Predictions of a model fitted to DFT for possibly hypothetical materials:

[ML-r²SCAN with HSE06 band edges] Ca3Ti2O7 [Cmc2_1, No. 36], substitutional Cl impurity at the O site (remark: further charges may be stable): (0/+1) donor level above the valence band = 4.1 eV
[ML-r²SCAN+rVV10 with HSE06 band edges] monolayer α-In2Se3 (octahedral In down) on a Pd(111) electrode (remark: this method failed a lab check): φ_Bn = -0.2 eV
[ML-r²SCAN with HSE06's shift] amorphous Ta16.9Sr7.6Hf7.3Si1.3O66.9 (remark: a learned potential made the glass; this method failed a lab check): estimated optical band gap (Tauc) = 5.0 eV
[ML-r²SCAN+rVV10] Ag(001)/Li-terminated LiAlO2(101) stack (remark: this method failed a lab check): work of separation = 0.6 J m⁻²
[ML-DFT (r2SCAN)] NbZr2Si2 (110) surface [P4/mbm, No. 127]: work function Φ = 3.7 eV
[ML-DFT (r2SCAN)] Mn8Si [P2_1/m, No. 11]: estimated E_g = 0.0 eV
[ML-DFT (r2SCAN)] AcBiW2O9 [P2_1/c, No. 14]: estimated E_g = 3.7 eV
[an ML model of a dielectric-dependent hybrid with spin–orbit coupling] Ba0.5Pb0.5Zr0.25Ti0.75O3/CaHfO3 heterojunction, coherently strained to (001)-oriented BaZrO3 (remark: this method failed a lab check): VBM of Ba0.5Pb0.5Zr0.25Ti0.75O3 relative to CaHfO3 = 1.0 eV